amorphous aluminum lanthanum germanium oxide (Al0.59La0.26Ge0.15O1.575) by ML-r²SCAN+rVV10 (remark: a learned potential made the glass) → dens. 4.35 g/cm3
a-(Sn0.63Zr0.37)O2 by ML-r²SCAN+rVV10 (remark: a learned potential made the glass) → dens. 6.13 g/cm3
amorphous aluminum strontium germanium oxide (Al0.73Sr0.2Ge0.07O1.435) by ML-r²SCAN+rVV10 (remark: a learned potential made the glass) → dens. 3.48 g/cm3
Ta-P metallic glass (26 at.% P, balance Ta) by ML-r²SCAN+rVV10 (remark: a learned potential made the glass) → dens. 14.15 g/cm3
amorphous Ga11Sn14Al6Se69 by ML-r²SCAN+rVV10 (remark: a learned potential made the glass) → dens. 4.71 g/cm3
amorphous Mg oxynitride with 47% N by ML-r²SCAN+rVV10 (remark: a learned potential made the glass) → dens. 2.77 g/cm3
W-Zr-Ti metallic glass (17 at.% Zr and 9 at.% Ti, balance W) by ML-r²SCAN (remark: a learned potential made the glass) → dens. 14.87 g/cm3
a-Si-S-Sb (20 at.% S and 19 at.% Sb, balance Si) by ML-r²SCAN+rVV10 (remark: a learned potential made the glass) → dens. 3.41 g/cm3
amorphous germanium boron calcium oxide (Ge0.61B0.23Ca0.16O1.725) by ML-r²SCAN+rVV10 (remark: a learned potential made the glass) → dens. 3.57 g/cm3
amorphous germanium aluminum oxide (Ge0.75Al0.25O1.875) by ML-r²SCAN+rVV10 (remark: a learned potential made the glass) → dens. 3.63 g/cm3
amorphous lanthanum tantalum tellurium zirconium oxide (La0.72Ta0.2Te0.04Zr0.04O1.74) by ML-r²SCAN+rVV10 (remark: a learned potential made the glass) → dens. 6.66 g/cm3
a-HfAlON (31.2 at.% Hf, 8.3 at.% Al, 31.4 at.% O and 29 at.% N) by ML-r²SCAN+rVV10 (remark: a learned potential made the glass) → dens. 8.99 g/cm3